Compound & Symmetry & Theory & E_form [eV per atom] \\
\hline
Ba4Lu6Si2O17 & C2 & ML-DFT (r2SCAN) & -3.51 \\
orthorhombic Hf6MgSc3Al9Ni2Rh6 & Amm2 & ML-DFT (r2SCAN) & -0.80 \\